NdK$_{3}$S$_{4}$ (neodymium potassium sulfide) (space group Pm$\bar{3}$n), (110) surface plane by ML-r2SCAN => surface energy σ 0.32 J/m²
Fe$_{3}$RhO$_{6}$ (iron rhodium oxide) (space group Ia$\bar{3}$), (110) surface plane by ML-r2SCAN => surface energy σ 1.42 J/m²
Sc$_{2}$GaSb$_{2}$Pb$_{4}$ (space group Cmmm), (131) surface plane by ML-r2SCAN => surface energy σ 0.45 J/m²
SrZn$_{2}$ intermetallic (space group P$\bar{3}$1m), (10$\bar{1}$1) surface plane by ML-r2SCAN => surface energy σ 0.62 J/m²